MgTa₃Mo₃Cl₁₄ (P1̄, triclinic) by ML-r2SCAN+rVV10 => distance to the next valence band 0.346 eV
CdBeO₂ (P4₁2₁2, tetragonal) by ML-r²SCAN => distance to the next valence band 0.012 eV
Rb₂PtP₂S₆ (P3̄, trigonal) by ML-r2SCAN+rVV10 => distance to the next valence band 0.241 eV
SrSe2 (C2/m) by ML-r2SCAN+rVV10 => distance to the next valence band 0.548 eV
Sr3AsH5N2O4F2 (Pnma) by ML-r2SCAN+rVV10 => distance to the next valence band 0.000 eV
Ba₃PrP₃ (P2₁/c, monoclinic) by ML-r2SCAN+rVV10 => distance to the next valence band 0.001 eV
C₈H₉BF₅NS (P1̄, triclinic) by ML-r2SCAN+rVV10 => distance to the next valence band 0.099 eV
TlAlBr₄ (P2₁/c, monoclinic) by ML-r2SCAN+rVV10 => distance to the next valence band 0.001 eV